Crystal & Space group & Theory & Refractive index perpendicular to the c axis at 589 nm \\
\hline
trigonal Ga$_6$Mn$_3$F$_{14}$ & P3, no. 143 & ML-r²SCAN+U+rVV10 shifted to the HSE06 gap & 1.8 \\
rhombohedral CaBi$_2$O$_3$(TeO$_3$) & R3, no. 146 & ML-r²SCAN shifted to the HSE06 gap & 2.4 \\